The ML-estimated modulus of rigidity of W0.25N0.75 (room temperature) is 60 gigapascals.

The ML-estimated modulus of rigidity of Al2InSb3 (room temperature) is 26.1 gigapascals.

The ML-estimated modulus of rigidity of I4/mcm W$_5$Ge$_3$ (room temperature) is 105 gigapascals.